Predictions of a model fitted to DFT for known or invented materials

[ML-r2SCAN+rVV10 with HSE06 band edges] InGaO₃ (0001)/BaO (100) heterointerface: VBO (InGaO₃ − BaO) = -3.2 eV
[ML-r2SCAN+rVV10 with HSE06 band edges] MoSe₂ (0001)/Sr₃Ti₂O₇ (001) heterointerface, coincidence cell 2: VBO (MoSe₂ − Sr₃Ti₂O₇) = 0.0 eV
[ML-r2SCAN+rVV10 with HSE06 band edges] CuScS₂ (11-20)/GdTaO₄ (010) heterointerface (remark: 4f levels left out): VBO (CuScS₂ − GdTaO₄) = 3.8 eV
[ML-r2SCAN+rVV10 with HSE06 band edges] Pnma CaTiO3(010) on Pm-3m TlCl(110), fit 3: VBO (CaTiO₃ − TlCl) = -1.2 eV
[ML-r2SCAN+rVV10 with HSE06 band edges] InSe (0001) [P6₃/mmc]/LaScO₃ (111) heterointerface: VBO (InSe − LaScO₃) = 0.6 eV
[ML-r2SCAN+rVV10 with HSE06 band edges] MoO₃ (100)/CsF (100) heterointerface: VBO (MoO₃ − CsF) = -1.5 eV
[ML-r2SCAN+rVV10 with HSE06 band edges] BaAgP (10-10)/YPO₄ (100) heterointerface: VBO (BaAgP − YPO₄) = 5.0 eV
[ML-r2SCAN+rVV10 with HSE06 band edges] KI (100)/CuGaSe₂ (103) heterointerface: VBO (KI − CuGaSe₂) = -1.3 eV
[ML-r2SCAN+rVV10 with HSE06 band edges] InP (110)/SrO (100) heterointerface: VBO (InP − SrO) = 1.4 eV
[ML-r2SCAN+rVV10 with HSE06 band edges] MgO (100)/InN (10-10) heterointerface: VBO (MgO − InN) = -1.5 eV
[ML-r2SCAN+rVV10 with HSE06 band edges] Ca₃AsN (001)/Nb₂O₅ (100) heterointerface: VBO (Ca₃AsN − Nb₂O₅) = 3.7 eV
[ML-r2SCAN+rVV10 with HSE06 band edges] RbHoO₂ (10-14)/Mg₂Sn (111) heterointerface, coincidence cell 2 (remark: 4f levels left out): VBO (RbHoO₂ − Mg₂Sn) = -4.0 eV
[ML-r2SCAN+rVV10 with HSE06 band edges] P21/c La2Si2O7(011) on P42/mnm TiO2(110): VBO (La₂Si₂O₇ − TiO₂) = 0.5 eV
[ML-r2SCAN+rVV10 with HSE06 band edges] P-3m1 Li2CeP2(0001) on P63/mmc WSe2(0001), fit 2: VBO (Li₂CeP₂ − WSe₂) = 0.5 eV
[ML-r2SCAN+rVV10 with HSE06 band edges] InGaO₃ (0001)/Te (10-10) heterointerface: VBO (InGaO₃ − Te) = -3.2 eV
[ML-r2SCAN+rVV10 with HSE06 band edges] GdScO₃ (001)/BeSe (110) heterointerface (remark: 4f levels left out): VBO (GdScO₃ − BeSe) = -2.2 eV
[ML-r2SCAN+rVV10 with HSE06 band edges] SrBi₂Ta₂O₉ (110)/BaSe₃ (001) heterointerface: VBO (SrBi₂Ta₂O₉ − BaSe₃) = -1.5 eV
[ML-r2SCAN+rVV10 with HSE06 band edges] AlInN₂ (010) [wurtzite (10-10)]/Bi₄Si₃O₁₂ (110) heterointerface: VBO (AlInN₂ − Bi₄Si₃O₁₂) = 1.0 eV
[ML-r2SCAN+rVV10 with HSE06 band edges] P2/c InNbO4(110) on Cmcm Gd3NbO7(010) (remark: 4f levels left out): VBO (InNbO₄ − Gd₃NbO₇) = -1.6 eV
[ML-r2SCAN+rVV10 with HSE06 band edges] R-3m MgAl2Se4(0001) on I41/a BaWO4(101): VBO (MgAl₂Se₄ − BaWO₄) = 1.5 eV
[ML-r2SCAN+rVV10 with HSE06 band edges] K₂Se₃ (110)/Bi₂OS₂ (001) heterointerface: VBO (K₂Se₃ − Bi₂OS₂) = 0.2 eV
[ML-r2SCAN+rVV10 with HSE06 band edges] P-3m1 SrZn2As2(0001) on P63/mmc WSe2(0001): VBO (SrZn₂As₂ − WSe₂) = 0.7 eV
[ML-r2SCAN+rVV10 with HSE06 band edges] I-4 ZnGa2Se4(100) on Cmcm CaSO4(100): VBO (ZnGa₂Se₄ − CaSO₄) = 2.0 eV
[ML-r2SCAN+rVV10 with HSE06 band edges] LiOH (001)/rhombohedral LaAlO₃ (01-12) heterointerface, coincidence cell 3: VBO (LiOH − LaAlO₃) = -1.6 eV
[ML-r2SCAN+rVV10 with HSE06 band edges] PbI₂ (0001) [4H polytype]/AgAlTe₂ (110) heterointerface: VBO (PbI₂ − AgAlTe₂) = -1.1 eV
[ML-r2SCAN+rVV10 with HSE06 band edges] GaSb (110)/BeS (110) heterointerface: VBO (GaSb − BeS) = 2.3 eV
[ML-r2SCAN+rVV10 with HSE06 band edges] K₂PdCl₆ (111)/Cu₂O (111) heterointerface: VBO (K₂PdCl₆ − Cu₂O) = -1.1 eV
[ML-r2SCAN+rVV10 with HSE06 band edges] Fddd Ag2SO4(001) on I-42m Cu2HgSiTe4(001): VBO (Ag₂SO₄ − Cu₂HgSiTe₄) = -1.6 eV
[ML-r2SCAN+rVV10 with HSE06 band edges] YNiBi (110)/PbS (100) heterointerface: VBO (YNiBi − PbS) = 0.9 eV
[ML-r2SCAN+rVV10 with HSE06 band edges] P2/c MgWO4(010) on F-43m ScPtSb(110): VBO (MgWO₄ − ScPtSb) = -4.5 eV
[ML-r2SCAN+rVV10 with HSE06 band edges] I-42d AgAlSe2(110) on Pnma MgB4(001): VBO (AgAlSe₂ − MgB₄) = -1.6 eV
[ML-r2SCAN+rVV10 with HSE06 band edges] Si (110)/Sc₂SiO₅ (10-1) [C2/c] heterointerface: VBO (Si − Sc₂SiO₅) = 4.1 eV